Machine-learning estimates, not calculations

Cu3Au (111)/TlCl (110) interface / ML-predicted r2SCAN+rVV10 (remark: this method failed a lab check: work of separation) / ideal work of separation 0.8 J/m^2
Nb2C (0001)/Rh (001) interface / ML-predicted r2SCAN+rVV10 (remark: this method has passed no lab check, and failed one on pairs that react) / ideal work of separation 6.42 J/m^2
cubic HfO2 (111)/GdVO4 (100) interface / ML-predicted r2SCAN+rVV10 / ideal work of separation 1.46 J/m^2
TlI (010)/AlN (0001)A interface / ML-predicted r2SCAN+rVV10 / ideal work of separation 1.02 J/m^2
Pm-3n V3Sn(100) on Pnma TiB(001) / ML-predicted r2SCAN+rVV10 / ideal work of separation 4.62 J/m^2
CoGa3 (100)/ZrTe3 (001) interface / ML-predicted r2SCAN+rVV10 / ideal work of separation 0.88 J/m^2
R-3m PtCoO2(11-20) on Pnnm CuSe2(001) / ML-predicted r2SCAN+rVV10 / ideal work of separation 1.36 J/m^2
ZrNi3 (0001)/ZrRu (111) interface / ML-predicted r2SCAN+rVV10 / ideal work of separation 4.05 J/m^2